Approximate values: calculated results with some random noise added.

Density functional theory with approximate r2SCAN puts the energy for Si-site substitution in the second atomic layer of Si with respect to the main interfacial site for the Si0.5Ge0.5/Si(001) heterojunction with As on an interfacial Ge or Si site (1.69×10¹⁴ cm⁻²) (remark: the alloy is an ordered stand-in) at 0.08 eV.
Using approximate r2SCAN, we find that the energy of segregation to the interface from within Si0.5Ge0.5 for the Si0.5Ge0.5/Si(110) heterojunction with Tl on an interfacial Ge or Si site (1.19×10¹⁴ cm⁻²) (remark: the alloy is an ordered stand-in) is -0.03 eV.
Modelling tin occupying germanium or silicon sites at the interface of silicon grown on (001)-oriented Si0.75Ge0.25 (1.66×10¹⁴ cm⁻²) (remark: the alloy is an ordered stand-in) with approximate HSE06, one finds that the E_seg (from bulk Si) is about 0.00 eV.
This section concerns a defect pair of carbon replacing aluminum and carbon replacing oxygen (CAl–CO) in alpha-alumina (#167) (remark: the host may rearrange around C_Al–C_O(+7); C_Al–C_O(+7) may not be converged; C_O(+6) may not be converged; a level of C_Al–C_O may be missing), whose E_b for (C_Al–C_O)^••••••• from C_Al^• + C_O^•••••• (positive means attraction) in approximate HSE06 is 0.51 eV.
The E_b for neutral pair from neutral constituents (positive means attraction) for a defect pair of carbon replacing nitrogen and magnesium replacing boron (CN–MgB) in cubic boron nitride, according to approximate HSE06, is 2.03 eV.
The approximate r2SCAN upper bound to the energy barrier for migration in three dimensions for Li_i migration in 4H-silicon carbide (singly positive) is about 2.26 eV.
The approximate HSE06 + spin-orbit coupling data give the CBO (AlAs0.8125Sb0.1875 − In0.1875Al0.8125As) for the InxAl1−xAs (x = 0.1875)/AlAs1−xSbx (x = 0.1875) interface, pseudomorphic on In0.75Al0.25P(001) as about 0.06 eV.
Based on approximate r2SCAN, the unrelaxed W_sep for crystalline Cr3Ir on amorphous HfO2 (remark: a learned potential made the glass) is estimated at 2.78 J/m².
For a system consisting of diffusion of the Hf_Y-V_Y complex in bixbyite yttrium oxide (doubly negative), the approximate r2SCAN E_m (3D) is about 3.42 eV.
What does approximate r2SCAN give for the migration energy along [0 1 0] of Hf_i migration in orthorhombic yttrium fluoride (doubly positive) (remark: At the highest saddle the closed shell isn't the lowest electronic state)? about 1.87 eV.
In the approximate r2SCAN description of the Si0.75Ge0.25/Si(110) heterojunction with Al on an interfacial Ge or Si site (1.19×10¹⁴ cm⁻²) (remark: the alloy is an ordered stand-in), the energy of segregation to the interface from within Si0.75Ge0.25 is 0.0 eV.
As for a defect pair of hafnium replacing aluminum and an aluminum monovacancy (HfAl–VAl) in wurtzite aluminum nitride (#186) (remark: v_Al can rearrange into a lower defect), the E_b for (Hf_Al–V_Al)′′ from Hf_Al^• + V_Al′′′ (positive means attraction) with approximate r2SCAN comes out at about 1.91 eV.
Note on TiSi on Cd2SeTe(001) (remark: this method failed a lab check: a barrier's change between two contacts on one III–V crystal; this method failed a lab check: a barrier's change between two nitrides or other such compounds on Si or Ge): Schottky barrier height for electrons with approximate r2SCAN with HSE06 band edges is -0.39 eV.
The single-vacancy formation energy obtained with approximate r2SCAN for diffusion of the Pd_Ti-V_Ti complex in hcp titanium is about 2.85 eV.
With approximate r2SCAN, the segregation energy normalised per defect for a Σ = 9 (221) grain boundary in Rh with solute S in interstitial void 1 is -1.30 eV.
Modelling the Ge/Si0.25Ge0.75(001) heterojunction with an interfacial Ge or Si atom replaced by Pb (1.59×10¹⁴ cm⁻²) (remark: the alloy is an ordered stand-in) with approximate HSE06, one finds that the energy of segregation to the interface from within Si0.25Ge0.75 is -0.08 eV.
With approximate r2SCAN, the segregation energy normalised per defect for a Σ19(116) grain boundary in W, second form, with H for its roomy atom is about 1.2 eV.
Within approximate HSE06, the metastable (-2/-1) charge transition level below the CBM for Lu on Hf's site next to Y on Hf's site in monoclinic HfO2 (P21/c) comes to about 5.22 eV.
